Calculated results with some random noise added

compound  space group  case  method  remark  result
monoclinic ZrO2  -  complex of strontium in place of one zirconium atom and a H_i interstitial  approximate HSE06  the host may rearrange around Sr_Zr(0)  binding energy (positive if they attract) (between neutral defects) 4.77 eV
HfO2  Pca21  Al_Hf-F_O pair  approximate HSE06  the host may rearrange around Al_Hf–F_O(+2); the host may rearrange around Al_Hf(+1)  association energy for Al_Hf(+1) + F_O(+1) → Al_Hf–F_O(+2) 0.14 eV
theta-Al2O3  -  Mg at an Al site beside substitutional Mg on the Al sublattice  approximate HSE06  -  ε(-1/-2) − E_V 0.69 eV
silicon  -  Pt occupying one Si site as a nearest neighbour of an extra O atom between lattice sites  approximate HSE06  -  neutral binding energy 0.56 eV
cubic BN  -  nearest-neighbor pair of O replacing a N atom and substitutional O on the N sublattice  approximate HSE06  -  binding energy associated with O_N(+1) + O_N(+1) → O_N–O_N(+2) -0.98 eV
cubic Sc2O3  Ia-3  nearest-neighbour configuration of a single Sc vacancy and the Si_Sc substitutional defect  approximate HSE06  the host may rearrange around Si_Sc–v_Sc(+2); the host may rearrange around v_Sc(+1)  binding energy (attraction positive) for Si_Sc(+1) + v_Sc(+1) → Si_Sc–v_Sc(+2) 0.94 eV
wurtzite GaN  -  Ge_Ga-Si_Ga pair  approximate HSE06  -  binding energy for all-neutral constituents -0.2 eV
alpha-Ge  -  complex of carbon substituting for germanium and phosphorus in place of one germanium atom  approximate HSE06  -  binding energy (positive if they attract) (Fermi level at the conduction band's bottom) 0.05 eV
InGaZnO4  P2/m  Li_Zn substitution beside Ga in place of one Zn atom, an ordered alloy  approximate HSE06  -  binding energy associated with Ga_Zn(+1) + Li_Zn(-1) → Ga_Zn–Li_Zn(0) 0.59 eV
4H-SiC  P63mc, #186  vanadium-for-silicon substitution paired with a fluorine interstitial defect  approximate DFT-HSE06  -  transition level above valence band (0/-1) 1.49 eV
wurtzite AlN  -  Y occupying one Al site paired with substitutional Be on the Al site at nearest-neighbour distance  approximate HSE06  -  energy lowering upon pairing, Be_Al(0) + Y_Al(0) → Be_Al–Y_Al(0) 0.31 eV
bixbyite In2O3  -  Mg atom occupying an In site paired with Zr replacing an In atom  approximate HSE06  -  complex binding energy, Mg_In(-1) + Zr_In(+1) → Mg_In–Zr_In(0) 0.81 eV
zinc-blende GaP  -  Si on Ga's site next to a vacancy of P  approximate HSE06  Si_Ga–v_P can rearrange into a lower defect  transition level above valence band (+2/0) 1.11 eV
YOF  R-3m  As migration by the interstitial mechanism, rhombohedral, charge -1  approximate HSE06  The lowest form's or the saddle's largest moves, in the smaller cell and then in HSE06, add up to over 0.8 Å, so HSE06's value is less sure  migration barrier (in all three dimensions) 0.87 eV
rock-salt MgO  -  B on Mg's site next to Ga on Mg's site  approximate HSE06  -  binding energy for all-neutral constituents 1.44 eV
SnO  P4/nmm  Mo migration by the interstitial mechanism, tetragonal, charge +2, unpaired electrons: 2  approximate r2SCAN  The search reached its limit of time before it had tried every likely hop, so a lower path is likelier than usual  kinetic barrier to long-range diffusion (within the (0 0 1) plane) 1.76 eV